Formula & Space group & Method & Modulus of elasticity in shear [GPa] \\
\hline
hexagonal Si2As4P2IrW & P-6m2 & ML-r2SCAN meta-GGA & 74 \\
monoclinic Ni2MnS6 (nickel manganese sulfide) & C2/m & ML-r²SCAN+rVV10 & 23.1 \\
tetragonal LaSnSe (lanthanum tin selenide) & I4/mmm & ML-r²SCAN+rVV10 & 36.7 \\
orthorhombic intermetallic Sr3CaRh & Ima2 & ML-r2SCAN meta-GGA & 10.4 \\
Tb6Y3Co4Si2GeRh2 & P4mm & ML-r2SCAN meta-GGA & 43.3 \\
monoclinic CaMnFeO4 (calcium manganese iron oxide) & C2/m & ML-r2SCAN meta-GGA & 53 \\
Li5MnFe4In10O25 & Amm2 & ML-r²SCAN+U & 63 \\
KAgCr2O7 & Pnma & ML-r²SCAN+U & 12.2 \\
La4Sn3 & I-43d & ML-r2SCAN meta-GGA & 28.1 \\
C12H12Ag2CoN8 & P-421c & ML-r²SCAN+rVV10 & 8.6 \\
monoclinic ordered Cs1.5K0.5TcN3 & Cm & ML-r2SCAN meta-GGA & 13.0 \\
cubic intermetallic Co4RhGa12 & Im-3m & ML-r2SCAN meta-GGA & 52 \\
orthorhombic intermetallic PtZn2Al4 & Cmmm & ML-r2SCAN meta-GGA & 51 \\
rhombohedral Sc7Nb8N16 (scandium niobium nitride) & R-3m & ML-r2SCAN meta-GGA & 179 \\
trigonal La3BiTe2 (lanthanum bismuth telluride) & P-3m1 & ML-r²SCAN+rVV10 & 28.7 \\
tetragonal intermetallic Nb8CrRh23 & P4/mmm & ML-r2SCAN meta-GGA & 147 \\